ML-DFT-HSE06 predicts that O$_{4}$RaW [I4$_{1}$/a, tetragonal] has a predicted VBM–CBM gap of 6.44 eV.
ML-DFT-HSE06 predicts that Cr$_{7}$MoO$_{32}$Sr$_{8}$ [P1, triclinic] has a predicted VBM–CBM gap of 4.21 eV.
ML-DFT-HSE06 gives BH3C3NF [P3] a predicted VBM–CBM gap of 4.46 eV.
ML-DFT-HSE06 predicts that B$_{5}$BaNaO$_{9}$ [P2$_{1}$/c, monoclinic] has a predicted VBM–CBM gap of 6.99 eV.
ML-DFT-HSE06 predicts that Cu$_{3}$Se$_{3}$TaTe [R3m, rhombohedral] has a predicted VBM–CBM gap of 2.18 eV.
ML-DFT-HSE06 gives KTlSnO5 [I4/mcm] a predicted VBM–CBM gap of 1.91 eV.
ML-DFT-HSE06 gives H$_{36}$Sn$_{38}$ [P$\bar{1}$, triclinic] a predicted VBM–CBM gap of 1.05 eV.
ML-DFT-HSE06 predicts that AlIO$_{6}$Sr [P312, trigonal] has a predicted VBM–CBM gap of 4.92 eV.